Values estimated by a neural network for real and hypothetical materials (not calculations).

ML-r2SCAN+rVV10 predicts that an isolated Y impurity in rhombohedral bismuth (R-3m) has a heat of solution from its element of -0.85 eV.

ML-DFT (r2SCAN) gives an isolated P impurity in bcc tungsten a heat of solution from its element of 1.39 eV.

ML-r2SCAN+rVV10 predicts that an isolated Ca impurity in rhombohedral arsenic (R-3m) has a heat of solution from its element of -1.08 eV.

ML-DFT (r2SCAN) predicts that an isolated Ag impurity in tetragonal copper (I41/amd) has a heat of solution from its element of 0.60 eV.

ML-DFT (r2SCAN) gives an isolated Si impurity in cubic nickel (Fm-3m) a heat of solution from its element of -1.53 eV.

ML-DFT (r2SCAN) gives a dilute Co solute in Pd (Fm-3m) a heat of solution from its element of -0.13 eV.

ML-DFT (r2SCAN) gives an isolated Ca impurity in cubic tin (Fd-3m) a heat of solution from its element of -0.15 eV.